Estimates, from a fitted model

For each compound: ML-estimated bandgap [electron volts]; ML-estimated heat of formation [eV/atom]; ML-estimated volume per atom [Å³]; ML-estimated high-frequency permittivity
Co3Te2MoO10 | 2.81 -1.4 13.25 4.5
Sr₆W₂ON₆ | 1.42 -1.3 18.23 5.6
LaPdSeO | 1.18 -2.2 18.77 9
Bi₁.₅Sb₀.₅Te₁.₃Se₁.₇ | 0.23 -0.22 30.4 29
PbTe₀.₄₅Se₀.₃₅S₀.₀₆Sb₀.₁₄ | 0.23 -0.37 30.9 27
N₂OSeSCl₀.₆I₁.₄ | 2.18 -0.01 24.8 4.7
cubic SrTi₀.₇₂Zr₀.₂₈O₃ (space group Pm-3m) | 3.28 -3.5 12.41 5.0
In3SbS3 | 1.32 -0.57 26.6 8
NaBi₃(ClO₂)₂ | 3.14 -1.5 18.44 4.7
CsMg(NO2)3 (space group R3) | 3.30 -1.0 14.01 2.8
Fe2Bi3Se7I | 0.54 -0.35 26.6 13
Cd0.2Ga0.8Sb0.78Te0.22 | 0.78 -0.25 29.4 13
CsBaPb₃I₃Br₆ | 2.83 -1.3 36.7 4.9
YAlSeO₂ | 3.52 -3.1 15.40 4.9
CeIO₄ | 2.97 -2.1 15.39 4.0
Al₀.₀₅AgI₀.₉₅ | 2.56 -0.32 32.5 4.8